Calculated results with some random noise added

approximate HSE06 predicts that interstitial O in the first coordination shell of the Nb_Hf substitutional defect in monoclinic HfO2 (remark: the host may rearrange around Nb_Hf–O_i(-3)) has a binding energy (positive if they attract) (Fermi level at the conduction band's bottom) of 0.07 eV.

approximate r2SCAN gives the +6 state of diffusing W interstitials in La2O3 in P-3m1 (hexagonal) a migration enthalpy (within the (0 0 1) plane) of 2.14 eV.

approximate HSE06 predicts that the C_O-S_O pair in α-quartz SiO2 in P3221 (remark: the host may rearrange around C_O–S_O(+2)) has a position of the +2/+1 level above the VBM of 1.7 eV.

approximate HSE06 hybrid DFT predicts that a Mg dopant on a Si site neighboring a vanadium dopant on a Si site in 4H-SiC has a (0/+1) donor level below the conduction band of 3.42 eV.

approximate HSE06 predicts that the Si_Hf-O_i pair in Hf0.5Zr0.5O2 in hafnia's polar orthorhombic form, with Hf and Zr in alternate (001) planes (remark: some electrons of Si_Hf–O_i(-4) may be the host's own; Si_Hf–O_i(-4) may not be converged) has a -2/-4 thermodynamic level (from VBM) of 5.71 eV.

approximate HSE06 gives a nearest-neighbor pair of an O vacancy and a Hf_Al substitution in α-Al2O3 a stabilization energy of the pair in Hf_Al(-1) + v_O(-2) → Hf_Al–v_O(-3) of 3.38 eV.

approximate HSE06 gives a nearest-neighbor pair of Mg in place of one Ga atom and C substituting for O in beta-Ga2O3 in C2/m (remark: the host may rearrange around C_O–Mg_Ga(+1)) a E(+2/+1) − E_VBM of 2.25 eV.

approximate HSE06 predicts that Sb_int in the +5 charge state in Y2O3 (bixbyite) (remark: r2SCAN's barrier changed by -0.42 eV from the smaller supercell to the larger, so it may not be converged in the cell's size; In r2SCAN a form with the displaced host atom further from the guest, or the host further rearranged, lies up to 0.3 eV below the lowest compact form) has an energy barrier for diffusion (excluding formation) (in all three dimensions) of 1.63 eV.

approximate HSE06 gives S substituting for Si directly beside Se substituting for Si in silicon a complex binding energy for total charge +2 of 2.07 eV.

approximate HSE06 predicts that Li substituting for Al beside a Be atom occupying an Al site in wurtzite AlN in P63mc has a ε(+1/0) above the valence band maximum of 0.46 eV.

approximate HSE06 predicts that a complex of C replacing a N atom and interstitial F in wurtzite GaN in P63mc (remark: C_N–F_i can rearrange into a lower defect; F_i can rearrange into a lower defect) has a binding energy with pair and constituents neutral of 1.87 eV.

approximate HSE06 gives interstitial N atoms [0] in GaP in F-43m (zinc-blende, unpaired electrons: 1) a kinetic barrier to long-range diffusion (in all three dimensions) of 1.79 eV.